Surrogate-model predictions

Task: estimate the ML-predicted HSE06 result for the Fe_Al-S_N complex in wurtzite AlN.
Answer: pairing energy (neutral pair from neutral constituents, isolated defects minus complex) 3.1 eV